# Properties predicted by machine learning for real and hypothetical materials

Task: estimate the ML-r2SCAN meta-GGA result for Al6Si16Bi5P4Au24 (space group C2/m).
Answer: interband contribution to ε$_{2}$ at 3 eV 16.0

Task: estimate the ML-r2SCAN, of the electrons alone, at long wavelengths result for Rb$_{2}$SeO$_{3}$ (space group P321, No. 150).
Answer: optical anisotropy Δn 0.057

Task: estimate the ML-r2SCAN meta-GGA result for ZnBeSe2 (space group Pna21).
Answer: magnitude of d$_{h}$ 0.37 pC/N

Task: estimate the ML-r2SCAN meta-GGA result for Ca$_{2}$Gd$_{2}$Al$_{11}$V$_{4}$W$_{2}$ (space group P$\bar{6}$2m, No. 189).
Answer: free-carrier plasma energy without interband screening 2.26 eV